Neural-network predictions for real and hypothetical materials (not simulated directly)

Calculations on interstitial Cs in Cs2PdF6 (space group Fm-3m) with ML-DD-RSH-CAM (remark: further charges may be stable) yield an ε(+1/0) − Ev of 6.1 eV.

With ML-DD-RSH-CAM, we obtain for N vacancy in CaNi2Sn2CN6 (space group P1) (remark: further charges may be stable) an ε(+1/0) − Ev of 1.5 eV.